Estimates only: a machine-learned model predicted what each named method would give, and no value below is a calculation or measurement. Some random noise has been added.

Here the dopant segregation energy (positive if the dopant prefers the semiconductor interior to every interface site) for an interstitial sodium atom where Mo₃Si meets SiGe(110) (remark: an idealized interface) is given by ML-estimated DFT-r2SCAN as -1.0 eV.
If ML-estimated DFT-r2SCAN is used for one hafnium atom in an interstitial position at the interface that Si(001) forms with a-TiO₂ (remark: an idealized interface; a learned potential made the glass), the resulting best-site segregation energy is -4.11 eV.
Based on ML-estimated DFT-r2SCAN, the energy of segregation (dopant at the optimal interface site minus dopant in the semiconductor) for interstitial vanadium at the interface of Si(110) with an overlayer of HfRh₃ (relaxed from COD 1537856) (remark: an idealized interface) is estimated at about -2.9 eV.
According to ML-estimated DFT-r2SCAN, the interfacial segregation energy for indium on the Si sublattice where TaV₂ meets Si(110) (remark: an idealized interface) equals -1.5 eV.
For reference, the ML-estimated DFT-r2SCAN bulk-to-interface transfer energy (dopant energy at the best interface site minus that in the semiconductor) for one germanium atom in place of a host Si atom at the buried interface of TiPt₃-covered Si(111) (remark: an idealized interface) is 0.1 eV.
The value we adopt for the ML-estimated DFT-r2SCAN segregation energy (energy change on moving the dopant from inside the semiconductor to its most stable interface site) of an interface between Zr (hcp) and Si(111) containing scandium at an interstitial site (remark: an idealized interface) is -2.4 eV.
Property: interfacial segregation energy; system: the RhSi/SiGe(001) heterointerface hosting tungsten at an interstitial site (remark: an idealized interface); ML-estimated DFT-r2SCAN value: about -2.4 eV.
The ML-estimated DFT-r2SCAN data give the interfacial segregation energy for the Ru_i defect located at the Si(001)/Sn boundary (remark: an idealized interface) as -1.8 eV.
Based on ML-estimated DFT-r2SCAN, the segregation energy (minimum dopant energy over interface sites minus its energy within the semiconductor) for the vanadium interstitial at the interface between a-Y₀.₆B₀.₄O₁.₅ and Si(001) (remark: an idealized interface; a learned potential made the glass) is estimated at -0.1 eV.
As for substitutional carbon on the Si site at the interface between Yb and Si(001) (remark: an idealized interface), the dopant segregation energy (best interface site relative to the semiconductor interior, negative if the interface is preferred) with ML-estimated DFT-r2SCAN comes out at 0.3 eV.
The dopant segregation energy (positive if the dopant prefers the semiconductor interior to every interface site) obtained with ML-estimated DFT-r2SCAN for the N_i defect at the Si(111) face beneath a layer of Ga (remark: an idealized interface) is about -1.0 eV.
